Estimated by a model fitted to DFT

According to estimated r²SCAN+rVV10, PtTe(0001) on an YNi₂(100) substrate has a work of separation W_sep of 2 J/m2.
According to estimated r²SCAN+rVV10, Pnma PtGe(101) on Fm-3m Pd(100) has a work of separation W_sep of 3.5 J/m2.
At the estimated r²SCAN+rVV10 level, cubic CdS(100) on a CdSnP₂(100) substrate shows a work of separation W_sep of 1.76 J/m2.
At the estimated r²SCAN+rVV10 level, AgMg(110)/corundum-type Ga₂O₃(11−20) (remark: this method failed a lab check: a work of adhesion's change between two substrates) shows a work of separation W_sep of 1.6 J/m2.
At the estimated r²SCAN+rVV10 level, K₃Sb(10-11) on a Cs₂HgO₂(110) substrate shows a work of separation W_sep of 0.4 J/m2.
At the estimated r²SCAN+rVV10 level, Cmcm NiB(010) on Pnnm CuSe2(010) shows a work of separation W_sep of 1.08 J/m2.
At the estimated r²SCAN+rVV10 level, Rh(100) on a Li₂Te(110) substrate (remark: this method failed a lab check: work of separation) shows a work of separation W_sep of 1.76 J/m2.
According to estimated r²SCAN+rVV10, Ti(0001) on a rhombohedral GeTe(11-20) substrate (remark: this method failed a lab check: work of separation) has a work of separation W_sep of 2.75 J/m2.